Properties predicted by machine learning for possibly hypothetical materials.

When Sr4Cu2SbTcO12 (space group P4/m) (for T = 300 K) is calculated with ML-r2SCAN meta-GGA, the 90% thermal conductivity accumulation frequency is 310 cm⁻¹.
When LiCuP2H2O10 (space group P-1) is calculated with ML-r2SCAN+U shifted to the HSE06 gap, the threshold energy for direct absorption of 1 per micrometer is 3.13 eV.